Estimates, from a fitted model

For each compound: ML-estimated bandgap [eV]; ML-estimated thermal conductivity [W/(cm K)]; ML-estimated mean atomic volume [Å³]
N3 Ni2 Sb1: 1.11 0.133 11.0
B2 Cs2 Pd1: 1.83 0.0268 29
GdTlGe2S6: 2.54 0.0075 24
Ho1 Rb1 S4 Si1: 3.57 0.0123 25
B1 F1 Sr1 Te1: 2.18 0.0329 21
Ti0.9947Hf0.0203S2 (space group P-3m1): 0.77 0.056 19.2
Ag1 Al2 Na1 Se4: 2.75 0.0081 25
Se3 Sm1 Tl3: 1.15 0.0051 30